# ML estimates (not calculations)

At the ML-r²SCAN level, Sr23HgSi8O40 (Pmm2) shows a modulus of rigidity (G) of 49 GPa.

According to ML-r²SCAN, amorphous CuZrSi alloy (atomic ratio Cu:Zr:Si = 46:22:32) (remark: a learned potential made the glass) has a mass per unit volume of 6.6 g/cm3.

At the ML-r²SCAN level, the (321) surface of Li3La4Fe7Ge2Ru (Fm-3m) shows a γ_surf of 1.0 J m⁻².

According to ML-r2SCAN with HSE06 band edges, F on the S site in ordered MgSe0.5S0.5 (No. 156) (remark: further charges may be stable) has a trap level E_t − E_v (+/0) of 3.1 eV.

According to an ML model of a dielectric-dependent hybrid + SOC, a BaTi0.25Hf0.75O3/LaYO3 heterostructure, coherently strained to (001)-oriented BaSn0.75Ge0.25O3 (remark: this method failed a lab check) has an E_v(BaHf0.75Ti0.25O3) - E_v(LaYO3) of -0.1 eV.

At the ML-G0W0 with spin-orbit coupling level, Ag3SbTe4 (No. 31) shows a predicted band gap of 0.4 eV.

According to ML-r2SCAN with hybrid band edges, amorphous Nb1O1.52N0.65 on monolayer WSe2 (remark: a learned potential made the glass; this method failed a lab check) has an E_c(Nb1O1.52N0.65) - E_c(WSe2) of -0.7 eV.

At the ML-r2SCAN+rVV10 level, AlSbO3 (No. 19) shows a formation energy from the elements of -2.3 eV atom⁻¹.

According to ML-HSE06, a-Si–La–Ta–O (22.5 at.% Si, 8.2 at.% La, 3.4 at.% Ta and 65.9 at.% O) (remark: a learned potential made the glass) has a predicted E_g (with band tails) of 5.6 eV.

According to ML-r²SCAN, the (001) facet of Ba5Ag (No. 123) has a γ_surf of 0.3 J m⁻².

At the ML-r²SCAN level, BaCa2N2 (No. 8) shows an optical dielectric constant of 6.3.

According to ML-r2SCAN+rVV10, a film of rhombohedral KLaO2(10-14) on orthorhombic OsAs2(010) (remark: this method failed a lab check) has an interface separation energy of 0.5 J m⁻².